Estimated by a model fitted to DFT

[ML-predicted r²SCAN+rVV10] film of RbCl (100) on CsF (100): work of separation = 0.2 J/m²
[ML-predicted r²SCAN+rVV10] film of Ni3N (0001) on Rb2Se3 (110) (remark: this method failed a lab check: work of separation): work of separation = 1.19 J/m²
[ML-predicted r²SCAN+rVV10] film of ZrPtGe (001) on Sr2Ge (010) (remark: this method failed a lab check: work of separation): work of separation = 2.21 J/m²
[ML-predicted r²SCAN+rVV10] film of Ni3B (010) on Ti (0001): work of separation = 5.81 J/m²
[ML-predicted r²SCAN+rVV10] film of MoO3 (100) on AlGaAs2 (100) [zincblende (110)]: work of separation = 0.91 J/m²
[ML-predicted r²SCAN+rVV10] film of NbRh3 (110) on Nb5Se4 (110): work of separation = 2.51 J/m²
[ML-predicted r²SCAN+rVV10] film of Pt2B (0001) on BaSnF6 (11-20) (remark: this method failed a lab check: work of separation): work of separation = 0.41 J/m²
[ML-predicted r²SCAN+rVV10] P63/mmc NiSb(0001) on F-43m AlP(111)A (remark: this method failed a lab check: work of separation): work of separation = 3 J/m²
[ML-predicted r²SCAN+rVV10] film of FeB (210) on Ni3Sn4 (001): work of separation = 2.5 J/m²
[ML-predicted r²SCAN+rVV10] film of RuAl (111) on FePt (100): work of separation = 5.23 J/m²
[ML-predicted r²SCAN+rVV10] film of HfSi2 (001) on Pt (111): work of separation = 4.87 J/m²
[ML-predicted r²SCAN+rVV10] Mo(110) on B-ended ReB2(0001) (rhenium diboride structure) (remark: this method has passed no lab check, and failed one on pairs that react): work of separation = 4.78 J/m²